At the ML-r²SCAN+rVV10 level, GeNTe3 (R-3) shows a frequency of the highest phonon mode of 922 cm⁻¹.
At the ML-r2SCAN level, CaCr2S4 (P2/m) shows a frequency of the highest phonon mode of 379 cm⁻¹.
At the ML-r2SCAN level, Al<sub>2</sub>In<sub>2</sub>Pr (Pmmm) shows a frequency of the highest phonon mode of 280 cm⁻¹.
According to ML-r2SCAN, MoHf<sub>3</sub>N<sub>6</sub> (Imm2) has a frequency of the highest phonon mode of 925 cm⁻¹.
According to ML-r2SCAN, Chevrel-phase Mo<sub>6</sub>YSe<sub>8</sub> has a frequency of the highest phonon mode of 315 cm⁻¹.
According to ML-r2SCAN, Mo<sub>2</sub>DyRbO<sub>8</sub> (P2/c) has a frequency of the highest phonon mode of 971 cm⁻¹.
At the ML-r²SCAN+U level, TiCa2O4 (Fd-3m) shows a frequency of the highest phonon mode of 787 cm⁻¹.
According to ML-r²SCAN+U, KMnCO<sub>3</sub>F (P-6c2) has a frequency of the highest phonon mode of 1566 cm⁻¹.
According to ML-r2SCAN, BaSiSe2S (Pnma) has a frequency of the highest phonon mode of 576 cm⁻¹.
At the ML-r²SCAN+U level, Sn2Sc2O7 (Fd-3m) shows a frequency of the highest phonon mode of 796 cm⁻¹.
According to ML-r2SCAN, NbRhSrO<sub>6</sub> (P-3) has a frequency of the highest phonon mode of 766 cm⁻¹.
At the ML-r2SCAN level, GaVO<sub>4</sub> (gallium vanadate) (I4<sub>1</sub>/a) shows a frequency of the highest phonon mode of 959 cm⁻¹.
At the ML-r2SCAN level, NaSe<sub>2</sub> (sodium tetraselenide) (Pnnm) shows a frequency of the highest phonon mode of 257 cm⁻¹.
At the ML-r2SCAN level, Ni<sub>3</sub>Zr<sub>4</sub>Li<sub>3</sub>Te<sub>4</sub>As<sub>5</sub> (Immm) shows a frequency of the highest phonon mode of 351 cm⁻¹.
At the ML-r2SCAN level, Cu<sub>2</sub>Zn<sub>2</sub>Pr (I4/mmm) shows a frequency of the highest phonon mode of 208 cm⁻¹.
At the ML-r2SCAN level, Au<sub>5</sub>Ca (P6/mmm) shows a frequency of the highest phonon mode of 198 cm⁻¹.